Ba₂Cu₂SeTeF₂ (P4mm) was studied in ML-r2SCAN, where its electron effective mass equals 0.4 m_0.

Within ML-r²SCAN with HSE06 band edges, O on F's site in ScF3 (Pm-3m) (in the growth that favours it most) (remark: further charges may be stable) is found to have a defect formation energy with EF halfway between the VBM and CBM of 1.8 eV.

cubic SrZrO₃(100) covered by SiC(100) [F4̄3m] was studied in ML-r²SCAN+rVV10 (remark: this method failed a lab check), where its work of separation W_sep equals 2.8 J/m^2.

Within ML-r²SCAN+rVV10, melt-quenched amorphous B₈H₄Ti₈₈ (mass density 2.801 g cm⁻³) (remark: a learned potential made the glass) is found to have a formation energy per atom (E_form) of 0.2 eV atom⁻¹.

the Ar(110)/BaO(100) heterojunction, coincidence cell 2 was studied in ML-r²SCAN+rVV10 with HSE06 band edges, where its valence band offset Ev(film) − Ev(substrate) equals -6.7 eV.

Within ML-PBEsol with spin–orbit coupling, CaEr2H6Pd (Pm-3m) is found to have a room-temperature resistivity of 18 μΩ cm.

amorphous Al59La41 oxynitride with 43% N was studied in ML-r²SCAN+rVV10 (remark: a learned potential made the glass), where its material density equals 4.8 g/cm3.

Within ML-r²SCAN+rVV10 with HSE06 band edges, the cubic CdSe(111)A/cubic C(111) heterojunction, coincidence cell 2 is found to have a valence band offset Ev(film) − Ev(substrate) of 0.6 eV.

NbCr₂/BP(001) was studied in ML-r²SCAN with HSE06 band edges (remark: this method failed a lab check), where its n-type Schottky barrier equals 1.0 eV.

Within ML-r²SCAN+U, Ca2HfWO6 (P21/c) is found to have a hole effective mass mh* of 6 m_0.

Within ML-r2SCAN, a (011̄2)-oriented surface of Mo₃C₂ (R3̄c) is found to have a WF of 4.1 eV.

α-FeSi₂/BP(110) was studied in ML-r2SCAN, where its interfacial energy equals 2.0 J/m^2.